Approximate values from a learned model for real and hypothetical materials

Within ML-r2SCAN+rVV10, Ir(111)/OsO2(110) (remark: this method failed a lab check) is found to have a separation work of 2.18 J m-2. Within ML-r2SCAN+rVV10, NiAl(110) on Bi2O3(010) (bismite structure) (remark: this method failed a lab check) is found to have a separation work of 0.91 J m-2. Within ML-r2SCAN+rVV10, CuZn(110)/LaAlO3(10−10) (remark: this method failed a lab check) is found to have a separation work of 0.81 J m-2. Within ML-r2SCAN+rVV10, In(101) on CeO2(110) (fluorite structure) (remark: this method failed a lab check) is found to have a separation work of 1.28 J m-2. Bi(0001)/VSi2(0001) was studied in ML-r2SCAN+rVV10 (remark: this method failed a lab check), where its separation work equals 0.94 J m-2. Within ML-r2SCAN+rVV10, Sn(100)/RuB2(110) (remark: this method failed a lab check) is found to have a separation work of 1.85 J m-2. Pt3Sn(111) on TiO2(001) (anatase structure) was studied in ML-r2SCAN+rVV10 (remark: this method failed a lab check), where its separation work equals 0.98 J m-2. Within ML-r2SCAN+rVV10, Ca(111)/MoN(0001) (remark: this method failed a lab check) is found to have a separation work of 3.11 J m-2. Sn(100)/KBr(110) was studied in ML-r2SCAN+rVV10 (remark: this method failed a lab check), where its separation work equals 0.28 J m-2. Li(110)/TiB(210) was studied in ML-r2SCAN+rVV10 (remark: this method failed a lab check), where its separation work equals 2.06 J m-2. Within ML-r2SCAN+rVV10, Pd(001) on W2C(111) (ζ-Fe2N structure) (remark: this method failed a lab check) is found to have a separation work of 4.18 J m-2. Ni(001)/BeAl2O4(101) was studied in ML-r2SCAN+rVV10 (remark: this method failed a lab check), where its separation work equals 1.71 J m-2. Ag(001) on WC-ended W2C(110) (ζ-Fe2N structure) was studied in ML-r2SCAN+rVV10 (remark: this method failed a lab check), where its separation work equals 2.44 J m-2. Tl(0001)/Ti-terminated Ti2SC(0001) was studied in ML-r2SCAN+rVV10 (remark: this method failed a lab check), where its separation work equals 2.44 J m-2. Pt(001)/Mo-terminated Mo3Si(110) was studied in ML-r2SCAN+rVV10 (remark: this method failed a lab check), where its separation work equals 5.37 J m-2. Within ML-r2SCAN+rVV10, Cu(001)/Ni2B(112) (remark: this method failed a lab check) is found to have a separation work of 3.67 J m-2.